Every entry in this file is a machine-learned estimate of what the listed functional would return, not a calculated or measured result. Some random noise has been added.

Within ML-estimated DFT-r2SCAN, the relaxed work of separation (impurity left on the energetically preferred surface) for a layer of Bi(0001) on a substrate of MnP-type NiSi(011) with an amount of S equivalent to 0.86 ML sandwiched between them (remark: not checked against measurements) comes to about 0.12 J/m².
For reference, the ML-estimated DFT-r2SCAN work of separation (relaxed separated slabs minus the joined interface, per unit area, with the impurity on its preferred side) for Fe(110) in contact with rock salt-type NaCl(110) across an interface containing 10.6 O atoms per square nanometre (remark: not checked against measurements) is about 0.4 J/m².
The short answer is that the ML-estimated r²SCAN+rVV10 relaxed adhesion energy (work per area to split the interface, minimized over which surface keeps the impurity) for Cu(111) on Al$_{2}$O$_{3}$(0001) (corundum type) with S at 1/2 monolayer coverage where the two meet (remark: this method failed a lab check: a work of adhesion's change between two substrates) is 0.6 J/m².
Using ML-estimated r²SCAN+rVV10, we find that the relaxed separation work for Ta(110) on TiO2-terminated cubic perovskite-type SrTiO$_{3}$(001) with O at 0.90 monolayer coverage trapped beneath the film (remark: this method failed a lab check: a work of adhesion's change between two substrates) is 1.29 J/m².
The value we adopt for the ML-estimated DFT-r2SCAN relaxed work of separation of a layer of Co(0001) on a substrate of wolframite-type MgWO$_{4}$(010) with a sheet density of 4.4e14 F atoms per cm² sandwiched between them (remark: not checked against measurements) is 0.5 J/m².
ML-estimated r²SCAN+rVV10 predicts the relaxed adhesion energy (work per area to split the interface, minimized over which surface keeps the impurity) for Pt(111) bonded to GeO$_{2}$(110) (rutile type) with S impurities at 2.8e14 cm⁻² in between (remark: this method failed a lab check: a work of adhesion's change between two substrates) to be about 0.5 J/m².
In ML-estimated r²SCAN+rVV10, the interfacial work of separation associated with the W(110)/delafossite-type PtCoO$_{2}$(11$\bar{2}$0) stack with B at a dose of 2.6e14 cm^-2 between the layers (remark: this method has passed no lab check, and failed one on pairs that react) is 4.4 J/m².
For the work of adhesion (energy per area to part the interface into relaxed surfaces, leaving the impurity where the energy is lower) of an overlayer of Mo(110) on C-terminated ζ-Fe2N-type W$_{2}$C(110) with B at a dose of 6.3e14 cm^-2 at the buried interface (remark: this method has passed no lab check, and failed one on pairs that react), ML-estimated r²SCAN+rVV10 yields 3.8 J/m².
The value we adopt for the ML-estimated DFT-r2SCAN interfacial work of separation (both surfaces relaxed, impurity retained by the one that binds it more strongly) of the Au(111)/C40-type TaSi$_{2}$(11$\bar{2}$1) junction incorporating 0.94 ML of B (remark: not checked against measurements) is 1.28 J/m².
Note that the ML-estimated DFT-r2SCAN relaxed work of separation for the Sn(100)/zircon-type ZrSiO$_{4}$(100) interface with F at a dose of 1.3e15 cm^-2 (remark: not checked against measurements) is 1.0 J/m².
For X1 oxyorthosilicate-type La$_{2}$SiO$_{5}$($\bar{1}$01) covered first with a sheet density of 2.8e14 Cl atoms per cm² and then with W(110) (remark: not checked against measurements), the separation energy per unit area (after relaxation, impurity kept on the side that minimizes the energy) at the ML-estimated DFT-r2SCAN level of theory is 0.0 J/m².
Next is Sb(0001) on Ta-terminated ε-Fe2N-type Ta$_{2}$N(10$\bar{1}$1) with a sheet density of 8.5e14 F atoms per cm² trapped beneath the film (remark: not checked against measurements), where ML-estimated DFT-r2SCAN puts the separation energy per unit area (after relaxation, impurity kept on the side that minimizes the energy) at about 0.2 J/m².
This section concerns Bi(0001) deposited over 10.1 atoms of F per square nanometre on anti-rutile-type Ti$_{2}$N(111) (remark: this method has passed no lab check, and failed one on pairs that react), whose interfacial work of separation in ML-estimated r²SCAN+rVV10 is 0.19 J/m².
